Predictions of a model fitted to DFT for real and hypothetical materials.

We ran ML-r²SCAN+rVV10 on amorphous Cu95Te5 oxide (remark: a learned potential made the glass) and found that its formation energy is -1.06 eV atom⁻¹.
We ran ML-r²SCAN+rVV10 on melt-quenched amorphous As$_{19}$In$_{11}$Te$_{70}$ (remark: a learned potential made the glass) and found that its formation energy is 0.00 eV atom⁻¹.
We ran ML-r²SCAN+rVV10 on melt-quenched amorphous Zn$_{0.36}$W$_{0.32}$Ge$_{0.22}$Sn$_{0.1}$O$_{1.96}$ (remark: a learned potential made the glass) and found that its formation energy is -1.92 eV atom⁻¹.
We ran ML-r²SCAN+rVV10 on melt-quenched amorphous La$_{0.37}$W$_{0.25}$Pb$_{0.21}$Ge$_{0.17}$O$_{1.855}$ (remark: a learned potential made the glass) and found that its formation energy is -2.62 eV atom⁻¹.